Surrogate-model predictions

At the estimated HSE06 level, the vacancy-sodium pair (V_Al–Na_Al) in alpha-Al2O3 (space group R-3c) shows a binding energy (> 0 is attractive) for Na_Al[2-] + V_Al[-] -> (Na_Al–V_Al)[3-] of 0.44 eV. At the ML-predicted HSE06 level, a vanadium dopant on a silicon site adjacent to a tellurium dopant on a carbon site in 4H-SiC shows a binding energy (> 0 is attractive) for Te_C[0] + vanadium_Si[-] -> (Te_C–vanadium_Si)[-] of 1.11 eV. According to ML-HSE06, the magnesium-bromine pair (Mg_Si–Br_O) in HfSiO4 (space group I41/amd) has a binding energy (> 0 is attractive) for Br_O[+] + Mg_Si[-] -> (Br_O–Mg_Si)[0] of 1.84 eV. According to estimated HSE06, P on O's site next to a vacancy of Hf in monoclinic HfO2 (space group P21/c) has a binding energy (> 0 is attractive) for P_O[3+] + V_Hf[0] -> (P_O–V_Hf)[3+] of 8.68 eV. At the ML-predicted HSE06 level, Al on Si's site next to Zn on Si's site in diamond cubic Si (space group Fd-3m) shows a binding energy (> 0 is attractive) for Al_Si[-] + Zn_Si[0] -> (Al_Si–Zn_Si)[-] of 0.89 eV. At the ML-estimated HSE06 level, the tantalum-hafnium pair (Ta_In–Hf_Zn) in InGaZnO4 (space group P2/m) (ordered alloy) shows a binding energy (> 0 is attractive) for neutral pair from neutral constituents of -0.82 eV. At the surrogate HSE06 level, Ga on Si's site next to In on Si's site in β-Si3N4 (space group P63/m) shows a binding energy (> 0 is attractive) for Fermi level at the conduction band minimum of -0.73 eV. At the estimated HSE06 level, the oxygen-vacancy pair (O_i–V_In) in bixbyite In2O3 (space group Ia-3) shows a binding energy (> 0 is attractive) for V_In[3-] + O_i[0] -> (V_In–O_i)[3-] of 0.67 eV. According to ML-estimated HSE06, the yttrium-lithium pair (Y_Ga–Li_Ga) in monoclinic Ga2O3 has a binding energy (> 0 is attractive) for Li_Ga[-] + Y_Ga[0] -> (Li_Ga–Y_Ga)[-] of 0.33 eV. According to estimated HSE06, the vacancy-calcium pair (V_Be–Ca_Be) in wurtzite BeO (space group P63mc) has a binding energy (> 0 is attractive) for Fermi level at the conduction band minimum of 0.05 eV. According to surrogate HSE06, La on Ga's site next to Mg on Ga's site in wurtzite GaN (space group P63mc) has a binding energy (> 0 is attractive) for Fermi level in the middle of the gap of 0.04 eV. According to ML-HSE06, the lithium-arsenic pair (Li_i–As_Ge) in diamond-cubic Ge (space group Fd-3m) has a binding energy (> 0 is attractive) for As_Ge[+] + Li_i[+] -> (As_Ge–Li_i)[2+] of -0.33 eV.